{"formula": "RuO₂ (100) (P4₂/mnm)/ZnTe (110) (F4̄3m)", "xc": "ML-r²SCAN+rVV10", "remark": "this method failed a lab check", "W_sep [J/m^2]": 0.7}
{"formula": "ordered Y₃In₁.₅Al₀.₅", "sg": "P2₁/m", "xc": "ML-r2SCAN", "plasma energy ħω_p [eV]": 1.5}
{"formula": "MgSeO₄", "sg": "Cmcm", "xc": "an ML model of an optimally tuned hybrid with spin-orbit coupling", "estimated bandgap [eV]": 7.3}
{"formula": "(Cs,Ga)O_x-inserted amorphous SiO₂/HfO₂ (inserted cations: 50% Cs, 50% Ga)", "xc": "ML-r2SCAN", "remark": "a learned potential made the glass; this method failed a lab check; the HfO2 is largely crystalline", "ΔVt [V]": -1.07}
{"formula": "β-Ga₁.₅Al₀.₅O₃/β-In₀.₂₅Al₀.₇₅GaO₃ heterojunction, strained to β-Al₁.₅In₀.₅O₃ (001)", "xc": "an ML model of a dielectric-dependent hybrid+SOC", "remark": "this method failed a lab check", "VBO (β-Al₀.₅Ga₁.₅O₃ relative to β-Al₀.₇₅In₀.₂₅GaO₃) [eV]": 0.1}
{"formula": "a-BiGeAsSb (atomic ratio Bi:Ge:As:Sb = 51:35:6:8)", "xc": "ML-r²SCAN with HSE06's shift", "remark": "a learned potential made the glass; this method failed a lab check", "estimated optical gap E_opt from Tauc extrapolation [eV]": 0.5}
{"formula": "ZrC (100)/single-layer Bi₂Se₃", "xc": "ML-r²SCAN+rVV10", "unrelaxed W_sep [J/m^2]": 0.6}
{"formula": "amorphous Si39B25Ta25Al11 oxide", "xc": "ML-r²SCAN+rVV10", "remark": "a learned potential made the glass", "formation energy per atom [eV atom⁻¹]": -2.9}